# A fitted model's guesses for materials that may not exist (not calculations)

ML-RPBE run on Hf4Sc8Al4Si3C (space group Pmm2), (110) surface finished: adsorption energy of H by RPBE = -1.02 eV
ML-RPBE run on cubic Ga₃AlSb₄(100) (space group P4̄3m) finished: adsorption energy of H by RPBE = 0.51 eV
ML-RPBE run on monoclinic CeNi₃Sn₂(100) (space group C2/m) finished: adsorption energy of H by RPBE = -0.50 eV
an ML model of the study of adsorption in HSE06+D4 (starting from r2SCAN's structures) run on orthorhombic Na₂GaRhTi₂O₈(010) (space group P2₁2₁2₁) finished: adsorption energy of NH3 by HSE06+D4 = -1.76 eV
ML-r²SCAN run on orthorhombic MnPdO₄(001) (space group P2₁2₁2) finished: adsorption energy of Cl by r2SCAN = -0.05 eV
ML-r²SCAN run on rhombohedral Ga₃Au₂(0001) (space group R3̄m) finished: adsorption energy of NH3 by r2SCAN = -0.62 eV
an ML model of the study of adsorption in HSE06 (starting from r2SCAN's structures) run on rhombohedral LaGe₃(0001) (space group R3̄m) finished: adsorption energy of OH by HSE06 = -0.64 eV
ML-RPBE run on tetragonal ZrTiPd₆(102) (space group P4/mmm) finished: adsorption energy of OH by RPBE = -1.27 eV
ML-RPBE run on SmAg2Zn3 (space group P6/mmm), (30-31) surface finished: adsorption energy of H by RPBE = -0.29 eV
ML-RPBE run on cubic MnTi₃P₄(100) (space group Pm3̄m) finished: adsorption energy of N by RPBE = 0.23 eV
ML-RPBE run on Fr3O4At (space group Imm2), (001) surface finished: adsorption energy of OH by RPBE = 0.99 eV
ML-RPBE run on PrSc11Zn3Cu9Ni13 (space group P-3m1), (01-11) surface finished: adsorption energy of O by RPBE = -2.12 eV
ML-BEEF-vdW, on RPBE's structures run on orthorhombic SnAu₃(001) (space group Cmcm) finished: adsorption energy of H by BEEF-vdW = 0.27 eV
an ML model of the study of adsorption in HSE06+D4 (starting from r2SCAN+rVV10's structures) run on tetragonal Hf₂ZrPt₂(100) (space group P4/mbm) finished: adsorption energy of CO by HSE06+D4 = -2.99 eV
ML-RPBE run on rhombohedral La₅Rh₃Se₂(101̄4) (space group R3̄m) finished: adsorption energy of H by RPBE = -0.53 eV
ML-r²SCAN run on CdSnP2 (space group I-42d), (101) surface finished: adsorption energy of H by r2SCAN = -0.34 eV
an ML model of the study of adsorption in HSE06+D4 (starting from r2SCAN's structures) run on Rh2Co3In (space group Cmmm), (010) surface finished: adsorption energy of H by HSE06+D4 = -0.59 eV
ML-BEEF-vdW, on RPBE's structures run on orthorhombic Y₆Rh₅Pd(021) (space group Cmmm) finished: adsorption energy of H by BEEF-vdW = -0.65 eV
an ML model of the study of adsorption in HSE06+D4 (starting from r2SCAN's structures) run on Ag13Au3 (space group Amm2), (111) surface finished: adsorption energy of O by HSE06+D4 = 2.01 eV
ML-RPBE run on orthorhombic ScCoP(001) (space group Pnma) finished: adsorption energy of C by RPBE = 1.88 eV
ML-RPBE run on tetragonal BaMg₂Ir₂(411) (space group I4/mmm) finished: adsorption energy of N by RPBE = -0.35 eV
ML-RPBE run on tetragonal Rh₂Al₃(110) (space group I4/mmm) finished: adsorption energy of N by RPBE = 0.22 eV
ML-r²SCAN run on monoclinic Fe₂MnPd₄(010) (space group C2/m) finished: adsorption energy of H by r2SCAN = -0.43 eV
an ML model of the study of adsorption in HSE06+D4 (starting from r2SCAN+rVV10's structures) run on Ba3ScN3 (space group P4/mmm), (110) surface finished: adsorption energy of S by HSE06+D4 = -2.43 eV